{"compound": "C₁₀H₁₄CoN₈O₂", "space_group": "#12", "method": "ML-r2SCAN+rVV10", "effective mass of electrons [m_e]": 22}
{"compound": "Y₀.₅La₀.₅ScO₃/Na₀.₅K₀.₅TaO₃ grown on NdScO₃(001)", "method": "an ML model of a dielectric-dependent hybrid+SOC", "remark": "this method failed a lab check", "conduction-band edge of K₀.₅Na₀.₅TaO₃ above that of La₀.₅Y₀.₅ScO₃ [eV]": -2.5}
{"compound": "Ir", "space_group": "Fm-3m", "system": "dilute Bi solute", "method": "ML-DFT (r2SCAN)", "heat of solution ΔH_sol from the pure element [eV]": 3.0}
{"compound": "glassy Ge₁₉As₃₀Te₅₁ (at.%)", "method": "an ML model of a learned potential", "ρ [g/cc]": 5.2}
{"compound": "FeO₄Sc", "space_group": "#14", "method": "ML-DFT (r2SCAN)", "estimated VBM–CBM gap [eV]": 0.5}
{"compound": "Ge₂Lu₁₀Mo₄SnTa", "space_group": "#160", "method": "ML-DFT (r2SCAN)", "Drude plasma energy ħΩ_p [eV]": 1.9}
{"compound": "O₅SrY₂Zn", "space_group": "#140", "method": "ML-DFT (r2SCAN)", "effective mass of electrons [m_e]": 0.7}
{"compound": "amorphous Zn49Se27In24 oxide", "method": "ML-r2SCAN+rVV10", "remark": "a learned potential made the glass", "ρ [g/cc]": 5.6}